| Crystal | Space group | Case | Method | Remark | Result |
|---|---|---|---|---|---|
| triclinic V3W3Se4S28 | P1, No. 1 | - | ML-r²SCAN+rVV10, quasi-harmonic to first order | - | mean linear thermal expansion coefficient at room temperature from r2SCAN 14 ppm/K |
| triclinic Sr4YHfCrO10 | P-1, No. 2 | O vacancy (V_O) diffusion, ion charge: -2, path: the easiest | ML-r²SCAN+U on a learned potential's paths | - | barrier height for migration 0.7 eV |
| cubic ordered GaAs0.75P0.25 | P-43m, No. 215 | Fe-for-Ga substitution | ML-HSE06 hybrid DFT | further charges may be stable | acceptor level (-1/0) above E_v 0.5 eV |
| orthorhombic ordered MgTe0.75Se0.25 | Pmm2, No. 25 | (100) surface | ML-r²SCAN+rVV10 | - | surface energy 0.5 J m-2 |
| Os(0001) coating on GeO2(101) (rutile structure) | - | - | ML-r²SCAN+rVV10 with HSE06 band edges | - | n-SBH 1.0 eV |
| Ta2AlGaO8 | P2/c | interstitial Ta, in the growth that favours it most | ML-r²SCAN with HSE06 band edges | further charges may be stable | defect formation energy E^f for a mid-gap Fermi level -0.3 eV |
| crystalline WHf/a-HfO2 | - | - | ML-r2SCAN meta-GGA | a learned potential made the glass | work of separation with slabs frozen at the interface geometry 3.8 J m-2 |
| SnSiMgOx glass (Sn:Si:Mg = 62:21:17) | - | - | ML-r²SCAN+rVV10 | a learned potential made the glass | ρ 5.3 g/cc |
| tetragonal ordered Cs0.8K1.2ZnF4 | I4/mmm, No. 139 | - | ML-r²SCAN+rVV10 | - | bulk elastic modulus 55 GPa |
| Y3Hf on amorphous ZrO2 | - | - | ML-r2SCAN meta-GGA | a learned potential made the glass; this method failed a lab check | effective gate work function φ_m,eff 3.6 eV |
| monoclinic CrV2Te3Se | Cm, No. 8 | - | ML-r2SCAN meta-GGA | - | bulk elastic modulus 56 GPa |
| cubic LuNi4Au | F-43m, No. 216 | - | ML-r²SCAN, quasi-harmonic to first order | - | mean linear thermal expansion coefficient at room temperature from r2SCAN 12 ppm/K |